Source of all values: a machine-learned model estimating the named method's output, not calculations or measurements. Some random noise has been added.

Next is interstitial Zr paired with H substituting for Ge at nearest-neighbour distance in germanium, where ML-predicted HSE06 puts the defect binding energy (pair and separate parts all uncharged, positive means bound) at 2.3 eV.
Applied to a pair of adjacent defects in SiGe, ordered as zinc blende (the real alloy is random) comprising the Sn_Ge substitutional defect and the Cd-on-Si substitution, ML-predicted HSE06 gives the pair stabilization energy (energy saved by combining two neutral defects into a neutral complex) as 0.19 eV.
Based on ML-predicted HSE06, the defect-defect binding energy for the 1NN complex of substitutional Ni with substitutional Al in Ge (Fd-3m) (remark: all defects neutral) is estimated at 0.02 eV.
For an extra Ru atom between lattice sites attached to a complex of one vacancy and two C on adjoining lattice sites in Si, the ML-predicted HSE06 trap binding energy (last interstitial only, all species neutral, positive if trapped) is 3.7 eV.
Our ML-predicted HSE06 estimate of the neutral-state binding energy for the Zn_Si substitutional defect in the first coordination shell of Ni at an interstitial site in SiGe, ordered as zinc blende (the real alloy is random) is 1.7 eV.
Within ML-predicted HSE06, the binding energy for silicon with substitutional Bi sitting right next to Hf occupying one Si site (remark: all defects neutral) comes to 1.51 eV.
System: the Pd_i defect held at a monovacancy with one Ga substituted in its first shell in Ge (Fd-3m) (remark: all defects neutral); functional: ML-predicted HSE06; interstitial-to-cluster binding energy: 3.6 eV.
The value we adopt for the ML-predicted HSE06 pair binding energy of Cl on a host lattice site immediately neighbouring Li occupying one Si site in silicon (remark: all defects neutral) is 3.8 eV.
